Machine-learning estimates, not calculations

{"formula": "TiSb2(110)/AgBr(100) interface", "xc": "ML-predicted r2SCAN+rVV10", "remark": "this method failed a lab check: work of separation", "work of interfacial separation [J/m^2]": 1.14}
{"formula": "W2B(001)/PtSb(10-10) interface", "xc": "ML-predicted r2SCAN+rVV10", "work of interfacial separation [J/m^2]": 3.36}
{"formula": "YGa2(11-20)/FePt(001) interface", "xc": "ML-predicted r2SCAN+rVV10", "work of interfacial separation [J/m^2]": 3.66}
{"formula": "Ag2F(01-11)/AlTi4N3(0001) interface", "xc": "ML-predicted r2SCAN+rVV10", "work of interfacial separation [J/m^2]": 3.89}
{"formula": "YZn(110)/ZrB12(100) interface", "xc": "ML-predicted r2SCAN+rVV10", "work of interfacial separation [J/m^2]": 3.68}
{"formula": "NiAs(10-10)/TmAu(110) interface", "xc": "ML-predicted r2SCAN+rVV10", "work of interfacial separation [J/m^2]": 2.64}
{"formula": "P42/mnm TaO2(101) on Fm-3m Ag(111)", "xc": "ML-predicted r2SCAN+rVV10", "work of interfacial separation [J/m^2]": 1.23}
{"formula": "NiSb(10-11)/Cu3Au(100) interface", "xc": "ML-predicted r2SCAN+rVV10", "work of interfacial separation [J/m^2]": 2.81}
{"formula": "Ti6Ge5(010)/ZrMo2(110) interface", "xc": "ML-predicted r2SCAN+rVV10", "work of interfacial separation [J/m^2]": 4.69}
{"formula": "I41/amd WB(001) on Fm-3m PbS(100)", "xc": "ML-predicted r2SCAN+rVV10", "remark": "this method failed a lab check: work of separation", "work of interfacial separation [J/m^2]": 1.18}
{"formula": "Fm-3m SrSe(100) on R-3 Ba2BiSbO6(01-12)", "xc": "ML-predicted r2SCAN+rVV10", "work of interfacial separation [J/m^2]": 0.72}
{"formula": "Fm-3m HoTe(100) on Fm-3m SrSe(100)", "xc": "ML-predicted r2SCAN+rVV10", "remark": "this method failed a lab check: work of separation", "work of interfacial separation [J/m^2]": 0.86}
{"formula": "NbSi2(10-10)/Ru2B3(10-12) interface", "xc": "ML-predicted r2SCAN+rVV10", "work of interfacial separation [J/m^2]": 4.09}
{"formula": "RbAu(110)/CuInSe2(103) interface", "xc": "ML-predicted r2SCAN+rVV10", "work of interfacial separation [J/m^2]": 0.75}
{"formula": "Co2AlSi2(0001)/NbIr(110) interface", "xc": "ML-predicted r2SCAN+rVV10", "work of interfacial separation [J/m^2]": 4.24}
{"formula": "ZrW2(111)/HfH2(101) interface", "xc": "ML-predicted r2SCAN+rVV10", "work of interfacial separation [J/m^2]": 4.03}